- MgRh3Si7 (R-3c): ML-r2SCAN (remark: probably metallic, and in good metals electrons carry most of the heat) minimum lattice thermal conductivity κ_min 1.33 W/m·K
- Ra3La2O6 (Cmce): ML-r2SCAN minimum lattice thermal conductivity κ_min 0.562 W/m·K
- Ca3Ru4Si4 (I4/mmm): ML-r2SCAN (remark: probably metallic, and in good metals electrons carry most of the heat) minimum lattice thermal conductivity κ_min 0.96 W/m·K
- Mg2Zn3Ir (R-3m): ML-r2SCAN (remark: probably metallic, and in good metals electrons carry most of the heat) minimum lattice thermal conductivity κ_min 0.93 W/m·K